Surrogate-model predictions

estimated HSE06 predicts that the Ge_Al-Sc_Al complex in corundum (alumina) has a pairing energy (neutral defects, energy released on pairing) of 0.17 eV.
ML-HSE06 predicts that Ga on Zn's site next to interstitial Be in InGaZnO4 [P2/m] (an ordered alloy) has a pairing energy (neutral defects, energy released on pairing) of -0.63 eV.
ML-HSE06 gives La on Cu's site next to interstitial N in Cu2O [Pn-3m] a pairing energy (neutral defects, energy released on pairing) of 1.66 eV.
ML-HSE06 gives the Au_C-O_C complex in 4H-silicon carbide [P6₃mc] a pairing energy (EF at midgap, energy released on pairing) of 1.84 eV.
ML-HSE06 predicts that the S_N-Cᵢ complex in α-gallium nitride has a pairing energy (S_N (q = +1) + Cᵢ (q = +1) → (S_N-Cᵢ) (q = +2), energy released on pairing) of -0.95 eV.
ML-estimated HSE06 predicts that Hf on Al's site next to interstitial C in wurtzite AlN [P63mc] has a pairing energy (Hf_Al (q = +1) + Cᵢ (q = -2) → (Hf_Al-Cᵢ) (q = -1), energy released on pairing) of 2.4 eV.
ML-predicted HSE06 predicts that the Li_In-Inᵢ complex in bixbyite indium oxide has a pairing energy (Li_In (q = -1) + Inᵢ (q = +3) → (Li_In-Inᵢ) (q = +2), energy released on pairing) of 3.44 eV.
ML-estimated HSE06 predicts that the Y_Si-Naᵢ complex in α-quartz silica [P3₂21] has a pairing energy (Y_Si (q = 0) + Naᵢ (q = +1) → (Y_Si-Naᵢ) (q = +1), energy released on pairing) of 0.7 eV.
ML-estimated HSE06 gives the B_Hf-W_Hf complex in hafnium oxide (HfO₂) [Pca2₁] a pairing energy (B_Hf (q = -3) + W_Hf (q = -4) → (B_Hf-W_Hf) (q = -7), energy released on pairing) of -0.72 eV.
surrogate HSE06 gives the Se_O-Hᵢ complex in β-gallium oxide [C2/m] a pairing energy (Se_O (q = +4) + Hᵢ (q = +1) → (Se_O-Hᵢ) (q = +5), energy released on pairing) of -0.98 eV.
ML-predicted HSE06 predicts that the Bi_Si-Feᵢ complex in silicon-I has a pairing energy (Bi_Si (q = 0) + Feᵢ (q = 0) → (Bi_Si-Feᵢ) (q = 0), energy released on pairing) of 0.09 eV.
ML-HSE06 predicts that the N_P-Sc_In complex in zinc-blende indium phosphide has a pairing energy (N_P (q = 0) + Sc_In (q = 0) → (N_P-Sc_In) (q = 0), energy released on pairing) of 0.2 eV.
surrogate HSE06 predicts that the C_O-Y_Mg complex in magnesium oxide (MgO) [Fm3̄m] has a pairing energy (EF at midgap, energy released on pairing) of 0.71 eV.
ML-estimated HSE06 gives K on Sc's site next to Ti on Sc's site in cubic Sc2O3 [Ia-3] a pairing energy (K_Sc (q = -2) + Ti_Sc (q = -1) → (K_Sc-Ti_Sc) (q = -3), energy released on pairing) of -0.27 eV.
surrogate HSE06 predicts that the Ba_Zr-Cd_Zr complex in monoclinic zirconia [P2₁/c] has a pairing energy (Ba_Zr (q = 0) + Cd_Zr (q = -2) → (Ba_Zr-Cd_Zr) (q = -2), energy released on pairing) of 1.24 eV.
estimated HSE06 predicts that the Be_Si-V_Ge complex in zinc-blende SiGe (ordered alloy phase) has a pairing energy (Be_Si (q = -2) + V_Ge (q = 0) + h⁺ → (Be_Si-V_Ge) (q = -1), energy released on pairing) of 0.98 eV.
ML-estimated HSE06 predicts that C on Si's site next to Zr on Si's site in beta-Si3N4 [P63/m] has a pairing energy (C_Si (q = -2) + Zr_Si (q = 0) → (C_Si-Zr_Si) (q = -2), energy released on pairing) of 1.83 eV.
ML-estimated HSE06 predicts that the Ba_Be-V_Be complex in bromellite (beryllium oxide) has a pairing energy (EF at the CBM, energy released on pairing) of -0.4 eV.
ML-predicted HSE06 gives the Al_La-Nb_La complex in hexagonal lanthanum oxide a pairing energy (Al_La (q = 0) + Nb_La (q = 0) → (Al_La-Nb_La) (q = 0), energy released on pairing) of 0.28 eV.
estimated HSE06 predicts that the F_O-Sc_Zn complex in wurtzite zinc oxide has a pairing energy (EF at midgap, energy released on pairing) of -0.66 eV.
ML-estimated HSE06 gives the N_F-Nb_Ca complex in fluorite calcium fluoride a pairing energy (N_F (q = -1) + Nb_Ca (q = +2) → (N_F-Nb_Ca) (q = +1), energy released on pairing) of 3.36 eV.
estimated HSE06 predicts that As on Ga's site next to interstitial K in zinc-blende GaAs [F-43m] has a pairing energy (As_Ga (q = +2) + Kᵢ (q = +1) → (As_Ga-Kᵢ) (q = +3), energy released on pairing) of -0.63 eV.
ML-predicted HSE06 predicts that Mg on Ti's site next to S on O's site in tetragonal SrTiO3 [I4/mcm] has a pairing energy (Mg_Ti (q = -2) + S_O (q = +6) → (Mg_Ti-S_O) (q = +4), energy released on pairing) of 1.19 eV.
ML-estimated HSE06 gives the In_Ge-Si_Ge complex in alpha-germanium a pairing energy (neutral defects, energy released on pairing) of 0 eV.
surrogate HSE06 gives the Sr_Ge-Feᵢ complex in α-quartz germanium dioxide a pairing energy (neutral defects, energy released on pairing) of 4.69 eV.